crystal, symmetry, system, theory, remark, result
intermetallic DyWRu2, Pnma, neutral missing ruthenium atom (V_{Ru}), ML-DFT (r2SCAN), 4f moments left out, change in net spin moment caused by a single vacancy -0.003 μB
calcium antimonide (CaSb3), I4/mmm, -, ML-DFT (r2SCAN), -, imaginary dielectric function ε_2 (interband only) at 2 eV 20.7
Sc2Te2S, R-3m, -, ML-DFT (r2SCAN), -, effective mass of the electron polaron 0.80 m_0
ZnThN2, R-3m, -, ML-r2SCAN shifted to the HSE06 gap, -, direct absorption onset at α = 10 μm⁻¹ 3.71 eV